ML-BEEF-vdW, on RPBE's structures predicts that the Be<sub>2</sub>Cu<sub>6</sub>Si<sub>3</sub>(2 3 1) surface [Ibam, No. 72] has an adsorption energy of N by BEEF-vdW of -0.41 eV.

an ML model of the study of adsorption in HSE06 (starting from r2SCAN's structures) predicts that the SnCdAg<sub>2</sub>Se<sub>4</sub>(1 0 0) surface [Pc, No. 7] has an adsorption energy of O by HSE06 of 2.46 eV.